| Compound | Symmetry | Case | Method | Remark | Result |
|---|---|---|---|---|---|
| monoclinic IrSiAs | P2/c | - | ML-HSE06 | - | estimated bandgap 0.55 eV |
| rhombohedral BaY2MnHPO2Br2 | R3m | - | ML-HSE06 | - | estimated bandgap 2.45 eV |
| orthorhombic RbB4CN3 | Pccn | (110) surface | ML-r2SCAN | - | ionization potential 2.93 eV |
| amorphous Ge44In10Te17Se29 | - | - | ML-r2SCAN | a learned potential made the glass | static dielectric constant 26.8 |
| Ti3Al (10-10)/MgGeAs2 (001) interface | - | - | ML-r²SCAN+rVV10 | this method failed a lab check | work of interfacial separation 3.05 J m-2 |
| hexagonal MnCu5Ge3 | P63/mcm | (11-22) surface | ML-r2SCAN | - | oxygen adsorption energy calculated with the r²SCAN functional 0.17 eV |
| CuZn (110)/1L ZrSe2 contact | - | - | ML-r²SCAN+rVV10 with HSE06 band edges | this method failed a lab check | electron Schottky barrier 0.24 eV |
| monoclinic Sr3Fe2MoO9 | C2/m | - | ML-r²SCAN+U and PBEsol+U | - | static k value 57.8 |
| GaN/a-Nb0.6Ti0.4O2.3 interface | - | - | ML-r²SCAN with hybrid band edges | a learned potential made the glass; this method failed a lab check | conduction band offset (Nb0.6Ti0.4O2.3 relative to GaN) 0.73 eV |
| monoclinic indium(III) iodide | C2/m | - | ML-r²SCAN+U+rVV10 | without LO-TO splitting | highest phonon wavenumber at q = 0 (without LO–TO splitting) 169 cm^-1 |
| Ga0.5625In0.4375As/In0.125Al0.8125Ga0.0625P grown on InAs(001) | - | - | ML-HSE06 + SOC | this method failed a lab check | conduction band lineup (In0.125Al0.8125Ga0.0625P measured from In0.4375Ga0.5625As) 0.50 eV |
| BaMgCaH4Cl2 | Cc | - | ML-r2SCAN | - | rigidity modulus 21.7 GPa |
| BiSb3O6 | P21 | - | ML-HSE06 | - | estimated bandgap 3.39 eV |
| monoclinic Na10Cd2Si4As7P3 | Pm | - | ML-r2SCAN | - | ε∞ (r2SCAN) 7.35 |
| tetragonal MgHfN2 | I41/amd | interstitial K atom (K_i) | an ML model of the study of a defect (r²SCAN, against HSE06's band edges) | further charges may be stable | defect formation enthalpy at mid-gap EF under the growth conditions most favourable to the defect 7.97 eV |
| 71SiO2-17TiO2-12SrO glass (mol%) | - | - | ML-r2SCAN | a learned potential made the glass | E_form -3.01 eV per atom |
| GaP0.5Sb0.5/Al0.5Ga0.5P on GaAs(001) | - | - | ML-HSE06 + SOC | this method failed a lab check | conduction band lineup (Al0.5Ga0.5P measured from GaP0.5Sb0.5) -0.45 eV |
| monoclinic Al4SnSe7 | Pc | substitutional Pd on the Al site (Pd_Al), in the growth that favours it most | ML-r²SCAN+rVV10 with HSE06 band edges | further charges may be stable | formation energy for EF in the middle of the band gap 1.53 eV |
| BaGd2Se6 | Immm | Gd vacancy | ML-r²SCAN+rVV10 with HSE06 band edges | further charges may be stable | (0/-) acceptor level above the valence band 0.17 eV |
| Y5Pt3 | P63/mcm | - | ML-r2SCAN | - | estimated bandgap 0.00 eV |
| triclinic H17C10N4O5 | P-1 | - | ML-HSE06 | - | estimated bandgap 3.83 eV |
| tetragonal Cd3ZnTe4 | I-42m | substitutional N on the Te site (N_Te) | an ML model of the study of a defect (r²SCAN+rVV10, against HSE06's band edges) | further charges may be stable | defect formation enthalpy at mid-gap EF under the growth conditions most favourable to the defect 2.53 eV |
| monoclinic Nd2O2(O2) | C2/m | - | ML-r2SCAN | - | static k value 13.2 |
| AgMg (110) in contact with Ga2O3 (100) (β-gallia structure) | - | - | ML-r²SCAN+rVV10 with HSE06 band edges | - | electron Schottky barrier 0.12 eV |